{"compound": "amorphous gallium-germanium-arsenic-selenium (5 at.% Ga, 20 at.% Ge, 47 at.% As and 28 at.% Se)", "method": "ML-r2SCAN+D3", "remark": "a learned potential made the glass", "ΔE_f [eV atom⁻¹]": -0.05}
{"compound": "two-layer MnAsSe3 slab", "method": "ML-r2SCAN+rVV10", "remark": "this method failed a lab check", "W_sep [J/m2]": 0.287}
{"compound": "manganese metavanadate (MnV2O6)", "space_group": "C2/m", "method": "ML-r2SCAN+U and HSE06", "electronic dielectric constant": 5.44}
{"compound": "fcc gallium", "system": "isolated Cr impurity", "method": "ML-r2SCAN", "ΔH_sol (elemental solute reference) [eV]": 0.07}
{"compound": "Bi(0001) on PbWO4(001) (scheelite structure)", "method": "ML-r2SCAN+rVV10 with HSE06 band edges", "electron injection barrier [eV]": 1.10}
{"compound": "R-3m PdCoO2(0001) on P3121 GeO2(10-10), fit 2", "method": "ML-r2SCAN+rVV10 with HSE06 band edges", "remark": "this method failed a lab check", "electron injection barrier [eV]": 1.83}
{"compound": "La-In compound LaIn2", "space_group": "P6/mmm", "system": "indium diffusion via vacancies, path: the easiest", "method": "ML-r2SCAN on a learned potential's paths", "activation energy for migration [eV]": 0.42}
{"compound": "RuAsSe", "space_group": "P21/c", "system": "(010) slab, from the bulk band edges", "method": "ML-r2SCAN", "valence band maximum below the vacuum level [eV]": 5.37}
{"compound": "InAl4N5 (indium aluminum nitride)", "space_group": "I-4", "system": "(312) slab", "method": "ML-r2SCAN", "surface energy [J/m2]": 2.41}
{"compound": "Zr3Au2PdMgIn2", "space_group": "Amm2", "method": "ML-r2SCAN", "ΔH_f [eV atom⁻¹]": -0.62}
{"compound": "sodium iodide (NaI)", "space_group": "P63mc", "system": "(10-10) slab", "method": "ML-r2SCAN+rVV10", "surface energy [J/m2]": 0.18}
{"compound": "two-layer CrSe2 slab", "method": "ML-r2SCAN+rVV10", "remark": "this method failed a lab check", "W_sep [J/m2]": 0.441}